Estimated by a model fitted to DFT

1. monoclinic HfO2, Fe in an interstitial position neighboring a substitutional C impurity at the Hf site: ML-estimated HSE pair binding energy (> 0 is attractive) for Fermi level at the host's own trapped hole's level 0.79 eV